Machine-learning estimates, not calculations

{"compound": "alpha-Al2O3", "space_group": "R-3c", "system": "Re on Al's site next to interstitial H", "method": "ML-estimated HSE06", "binding energy (positive if they attract) (Re_Al(+3) + H_i(+1) → Re_Al–H_i(+4)) [eV]": -1.24}
{"compound": "GaN", "system": "Gaᵢ–Vac_N pair", "method": "surrogate HSE06", "binding energy (positive if they attract) (v_N(-1) + Ga_i(+1) + e⁻ → v_N–Ga_i(-1)) [eV]": 3.41}
{"compound": "4H-SiC", "system": "Cᵢ–Ni_C pair", "method": "surrogate HSE06", "remark": "shallow levels aren't counted", "transition level below conduction band (0/-1) [eV]": 0.87}
{"compound": "baddeleyite-type HfO₂", "system": "Ni_Hf–Be_Hf pair", "method": "surrogate HSE06", "binding energy (positive if they attract) (Be_Hf(-2) + Ni_Hf(-1) → Be_Hf–Ni_Hf(-3)) [eV]": 0.17}